Predictions of a model fitted to DFT.

crystal  space group  case  functional  specific surface energy [J m-2]
ordered Hf₀.₂₅Ti₀.₇₅Sb  P3m1, No. 156  (112̄1)-oriented surface  ML-DFT-r2SCAN  1.07
(H₃O)C₂O₂Cl₂F·5H₂O  P1̄, No. 2  (001)-oriented surface  ML-r2SCAN+rVV10  0.19